# Approximate values from a learned model for known or invented materials

With ML-r²SCAN, we obtain for FeIn2WO4 (P2_1/c, monoclinic) a heat of formation of -1.46 eV/atom.
Calculations on CaMg7Ge5 (Imm2, orthorhombic) with ML-r²SCAN yield a plasma energy ħω_p of 2.71 eV.